amorphous Al84P10N6 by ML-r2SCAN (remark: a learned potential made the glass) -> E_form -0.12 eV/atom
AlBOxNy glass (Al:B = 85:15, O:N = 65:35) by ML-r²SCAN+rVV10 (remark: a learned potential made the glass) -> E_form -2.42 eV/atom